# ML estimates

compound	space group	functional	Debye temperature [K]
Cs2SnBr5F	I4mm	ML-r2SCAN+rVV10	142
BaCaCu2As2	P-3m1	ML-r²SCAN	326